Estimates, from a fitted model

Columns: ML-estimated band gap E_g [eV]; ML-estimated formation enthalpy [eV/at.]
Nb0.2Ta0.8Cl5, 2.93 -1.45
Ba2La2Hf3Cl2O18, 5.50 -2.67
BaBe2Sb2, 0.54 -0.49
SrCdGeTe4, 1.09 -0.72
Zn0.94In0.1P0.06S0.9, 2.71 -0.93
Rb2SnTeO6, 3.11 -1.77
Sm0.49Sr0.51PtO3, 1.48 -2.02
Ba9Fe6PtBr6O17, 1.82 -2.34
P0.9As0.1, 0.39 -0.04
AgAlGeTe3.92S0.08, 0.94 -0.29
Cd3Te2WO10, 3.78 -1.52
Sc2(MoO4)3, 3.94 -2.56
Ga2Se2.71Te0.29, 2.14 -0.79
MgEuSnS4, 2.04 -1.42
MgFe4H2O8, 2.00 -1.78
Rb1.5Na0.5CdO2, 2.84 -1.37